Machine-learning estimates, not calculations

According to ML-estimated r²SCAN+rVV10, a Hf5Ge3(10-10)/ZnF2(100) stack (remark: this method failed a lab check: work of separation) has a work of separation W_sep of 2.65 J/m2.
At the ML-estimated r²SCAN+rVV10 level, a MgB2(10-11)/BaMg2As2(0001) stack (remark: this method failed a lab check: work of separation) shows a work of separation W_sep of 0.99 J/m2.